Estimates for ideal, clean interfaces

According to ML-predicted r2SCAN+rVV10, tetragonal CZTS (100) on tetragonal CaZnF4 (001) has a work of separation per unit area of 0.45 J/m².

According to ML-predicted r2SCAN+rVV10, tetragonal titanium diantimonide (110) on tetragonal platinum manganese (101) has a work of separation per unit area of 2.65 J/m².

At the ML-predicted r2SCAN+rVV10 level, P-3m1 CaMg2As2(10-11) on R-3m KHoS2(10-14) shows a work of separation per unit area of 0.77 J/m².

According to ML-predicted r2SCAN+rVV10, monoclinic Nb2Se (001) on cubic boron arsenide (110) (remark: this method failed a lab check: work of separation) has a work of separation per unit area of 1.07 J/m².

At the ML-predicted r2SCAN+rVV10 level, cubic YbIn (111) on orthorhombic gadolinium aluminate (110) (remark: this method failed a lab check: work of separation) shows a work of separation per unit area of 1.32 J/m².

According to ML-predicted r2SCAN+rVV10, orthorhombic vanadium monoboride (001) on monoclinic Ni3Sn4 (20-1) has a work of separation per unit area of 3.41 J/m².

According to ML-predicted r2SCAN+rVV10, Im-3m Na(110) on R-3m RbSmSe2(10-14) (remark: this method failed a lab check: work of separation) has a work of separation per unit area of 0.47 J/m².

According to ML-predicted r2SCAN+rVV10, cubic rhodium silicide (110) on cubic silicon (110) (remark: this method failed a lab check: work of separation) has a work of separation per unit area of 2.31 J/m².